Estimates for ideal, clean interfaces

According to ML-estimated r2SCAN+rVV10, Pm-3m Pd3Sn(111) on I4/mcm TiSb2(112) has a work of separation (WoS) of 2.14 J m⁻². At the ML-estimated r2SCAN+rVV10 level, cubic ZrRu (100) deposited on cubic ScS (100) shows a work of separation (WoS) of 2.7 J m⁻².